Ru1 Zn4 (space group I4/m) / ML-DFT (r2SCAN) / E_form: -0.06 eV/atom
Si1−xGex (x = 0.8125)/Si1−xGex (x = 0.71875) heterostructure, pseudomorphic on Si(001) / ML-HSE06 + spin-orbit coupling (remark: this method failed a lab check) / CBO (second layer − the first layer): -0.04 eV
amorphous SiZrOxNy (Si:Zr = 92:8, O:N = 94:6) / ML-DFT (r2SCAN) (remark: a learned potential made the glass) / dielectric constant κ (static): 4.58
Rb2 Te3 (space group Cmc2_1), F_Te center / ML-hybrid DFT (HSE06) (remark: further charges may be stable) / donor level (+/0) above Ev: 0.53 eV
NiGa4N5 (space group P-4m2) / ML-DFT (r2SCAN) / plasma frequency ωp: 1.50 eV
amorphous P0.73Zr0.18La0.09O2.32 / ML-r²SCAN+rVV10 (remark: a learned potential made the glass) / tensile modulus: 59 GPa
Ca5 Sb6 Sn2 (041) (space group Pbam) / ML-r²SCAN+rVV10 / WF: 3.93 eV
Si2BAs (space group Pna21), Si migration by the vacancy mechanism, charge: 3, path: the easiest / ML-r²SCAN+rVV10 on a learned potential's paths / diffusion barrier: 1.20 eV
hexagonal cadmium(0001) on top of rhombohedral Ca2PI(10-14) / ML-r²SCAN+rVV10 (remark: this method failed a lab check) / work of separation W_sep: 0.65 J/m^2
Ba4TiAlGa6Sn2Au8 (space group P3m1) / ML-DFT (r2SCAN) / K0: 67 GPa
amorphous As54S21Sb7Te18 / ML-r²SCAN+D3 (remark: a learned potential made the glass) / predicted band gap excluding tail states: 1.29 eV
Mn2 P2 Ra1 (001) (space group I4/mmm) / ML-DFT (r2SCAN) / E_vac − E_VBM: 1.21 eV
Lu2 O6 S1 (space group P4_2/mnm) / ML-DFT (r2SCAN) / r2SCAN-BTE orientationally averaged lattice thermal conductivity at 300 K in the isotopically pure limit: 8.9 W/m-K
Hf1 O6 Ta1 Y1 (space group P2_1/c) / ML-r²SCAN+U and HSE06 / total (electronic + ionic) dielectric constant: 19.4
amorphous Te0.76Sc0.24O1.88 / ML-hybrid DFT (HSE06) (remark: a learned potential made the glass) / predicted band gap (tail states included): 3.57 eV
amorphous SiMgBOxNy (Si:Mg:B = 57:31:12, O:N = 76:24) / ML-DFT (r2SCAN) (remark: a learned potential made the glass) / dielectric constant κ (static): 6.82
palladium(001) coating on calcium stannate (001) (orthorhombic perovskite structure) / ML-r²SCAN+rVV10 with HSE06 band edges / n-type SBH: 1.25 eV
amorphous silica with a Lu3Y metal gate / ML-DFT (r2SCAN) (remark: a learned potential made the glass) / work of adhesion Wad for rigid separation: 3.82 J/m^2
Fm-3m Cu(110) on F-43m TaRuSb(100) / ML-r²SCAN+rVV10 (remark: this method failed a lab check) / work of separation W_sep: 2.90 J/m^2
Li4 Ni1 O12 Ti4 (space group Pc) / ML-DFT (r2SCAN) / shear modulus μ: 83 GPa
amorphous Te50Ba47W3 oxide / ML-r²SCAN+rVV10 (remark: a learned potential made the glass) / tensile modulus: 32.1 GPa
Hg0.625Zn0.375S0.8125Te0.1875/Zn0.75Mg0.25S0.5Se0.5 on Zn0.75Cd0.25Se(001) / ML-HSE06 + spin-orbit coupling (remark: this method failed a lab check) / VBO (first layer − the second layer): 0.58 eV
Ge1 Sc1 Zn1 (space group I4/mmm) / ML-DFT (r2SCAN) / shear modulus μ: 59 GPa
Cr1 Cs1 F6 (space group R-3m) / ML-r²SCAN+U / electron band mass: 17.7 m₀
I4/mmm In(110) on Cmc21 Bi2SiO5(100) / ML-r²SCAN+rVV10 with HSE06 band edges (remark: this method failed a lab check) / n-type SBH: 0.77 eV
ML antimony telluride in contact with palladium(110) / ML-r²SCAN+rVV10 / work of adhesion W_adh for rigid separation: 2.59 J/m^2
amorphous Fe68Nb19Ta7Si6 / ML-DFT (r2SCAN) (remark: a learned potential made the glass) / density: 8.64 g/cc
F12 La2 Rh1 V1 (010) (space group Pnnm), from the bulk band edges / ML-DFT (r2SCAN) / E_vac − E_VBM: 6.46 eV
Nb3In/aluminum nitride (10-10) metal-semiconductor junction / ML-r²SCAN with HSE06 band edges (remark: this method failed a lab check) / n-type SBH: 2.59 eV
Ca5 Co1 O6 (space group C2/m) / ML-r²SCAN and HSE06 / optical dielectric constant: 3.63
Ag1 Mo2 Sn1 Te3 Y1 (11-20) (space group P3m1) / ML-r²SCAN+rVV10 / WF: 4.26 eV
Ca1 Cd1 O13 P2 Sr3 (space group P-1) / ML-DFT (r2SCAN) / total (electronic + ionic) dielectric constant: 10.2